Surrogate-model predictions

1. bcc tungsten(110) covered by Heusler Co₂MnSn(111): ML-predicted r²SCAN+rVV10 work of separation 5.16 J/m²
2. rhombohedral Y₆WO₁₂(101̄1) covered by tetragonal molybdenum disilicide (101): ML-predicted r²SCAN+rVV10 (remark: this method failed a lab check: work of separation) work of separation 2.09 J/m²
3. cubic carbon(100) covered by chalcopyrite CuBS₂(101): ML-predicted r²SCAN+rVV10 work of separation 2.17 J/m²
4. lanthanum(001) in contact with tungsten disilicide (101): ML-predicted r²SCAN+rVV10 (remark: this method has passed no lab check, and failed one on pairs that react) work of separation 2.98 J/m²
5. hexagonal palladium monotelluride (101̄0) covered by hexagonal molybdenum monocarbide (101̄0): ML-predicted r²SCAN+rVV10 work of separation 2 J/m²
6. tetragonal zinc silicon arsenide (100) covered by fcc platinum(100): ML-predicted r²SCAN+rVV10 (remark: this method failed a lab check: work of separation) work of separation 3.11 J/m²
7. L-Mg₂NF(101) covered by hexagonal tantalum diboride (0001): ML-predicted r²SCAN+rVV10 (remark: this method failed a lab check: work of separation) work of separation 1.24 J/m²
8. Pnma PtSi(011) on C2 Ni5Ge3(110): ML-predicted r²SCAN+rVV10 work of separation 3.03 J/m²
9. orthorhombic thorium diselenide (100) covered by B2 ErMg(111): ML-predicted r²SCAN+rVV10 (remark: this method failed a lab check: work of separation) work of separation 2.02 J/m²
10. lithium(110) in contact with TaN-ended ditantalum nitride (101̄1): ML-predicted r²SCAN+rVV10 (remark: this method has passed no lab check, and failed one on pairs that react) work of separation 2.13 J/m²
11. orthorhombic thorium disulfide (011) covered by cubic Nb₃Al₂C(110): ML-predicted r²SCAN+rVV10 (remark: this method failed a lab check: work of separation) work of separation 2.12 J/m²
12. P42/ncm AuBr(001) on Fm-3m KI(110): ML-predicted r²SCAN+rVV10 work of separation 0.15 J/m²
13. Pbcn V2C(110) on Fm-3m LaN(100): ML-predicted r²SCAN+rVV10 (remark: this method failed a lab check: work of separation) work of separation 2.8 J/m²
14. orthorhombic silicon disulfide (100) covered by cubic nickel monoaluminide (111): ML-predicted r²SCAN+rVV10 (remark: this method failed a lab check: work of separation) work of separation 0.62 J/m²
15. spinel magnesium scandium sulfide (110) covered by tetragonal Ti₅Te₄(110): ML-predicted r²SCAN+rVV10 (remark: this method failed a lab check: work of separation) work of separation 0.46 J/m²
16. orthorhombic Pt₃Ge₂(101) covered by tantalum nitride (101̄0) [P6̄2m]: ML-predicted r²SCAN+rVV10 work of separation 3.1 J/m²
17. rutile ruthenium dioxide (100) covered by hexagonal strontium(101̄0): ML-predicted r²SCAN+rVV10 work of separation 3.47 J/m²
18. cubic cadmium telluride (110) covered by hexagonal Sc₅Si₃(101̄0): ML-predicted r²SCAN+rVV10 (remark: this method failed a lab check: work of separation) work of separation 1.53 J/m²
19. orthorhombic calcium bromide (110) covered by bcc tungsten(100): ML-predicted r²SCAN+rVV10 (remark: this method failed a lab check: work of separation) work of separation 0.75 J/m²
20. trigonal Mg₃Nb₆O₁₁(0001) covered by orthorhombic calcium chloride (010): ML-predicted r²SCAN+rVV10 work of separation 0.71 J/m²
21. tetragonal molybdenum dioxide (100) covered by hexagonal hafnium diboride (0001): ML-predicted r²SCAN+rVV10 work of separation 4.02 J/m²
22. tetragonal Ca₄Sb₂O(001) covered by orthorhombic SrCaSi(100): ML-predicted r²SCAN+rVV10 work of separation 0.89 J/m²
23. half-Heusler LiAlSi(100) covered by cubic scandium antimonide (100): ML-predicted r²SCAN+rVV10 (remark: this method failed a lab check: work of separation) work of separation 1.64 J/m²
24. α2-Ti₃Al(0001) covered by CsCl-type HoHg(110): ML-predicted r²SCAN+rVV10 work of separation 2.76 J/m²
25. orthorhombic YCuS₂(001) covered by rhombohedral strontium nitride iodide (112̄0): ML-predicted r²SCAN+rVV10 work of separation 0.73 J/m²
26. spinel zinc chromite (110) covered by cubic zinc gallate (110): ML-predicted r²SCAN+rVV10 work of separation 4.4 J/m²
27. tetragonal palladium(II) selenide (100) covered by orthorhombic platinum monogermanide (011): ML-predicted r²SCAN+rVV10 (remark: this method failed a lab check: work of separation) work of separation 1.6 J/m²
28. P-3m1 Ni2In3(10-10) on Pmmn Cu3Al(001): ML-predicted r²SCAN+rVV10 work of separation 3.26 J/m²
29. vanadium(110) in contact with molybdenum disilicide (001): ML-predicted r²SCAN+rVV10 (remark: this method has passed no lab check, and failed one on pairs that react) work of separation 4.83 J/m²
30. xenotime terbium phosphate (110) covered by hexagonal dihafnium sulfide (0001): ML-predicted r²SCAN+rVV10 (remark: this method failed a lab check: work of separation) work of separation 2 J/m²
31. lanthanum(001) in contact with Ta-ended tungsten carbide-type tantalum nitride (101̄1): ML-predicted r²SCAN+rVV10 (remark: this method has passed no lab check, and failed one on pairs that react) work of separation 2.77 J/m²
32. rhombohedral trinickel diselenide (011̄2) covered by cubic BaNbO₃(100): ML-predicted r²SCAN+rVV10 work of separation 1.2 J/m²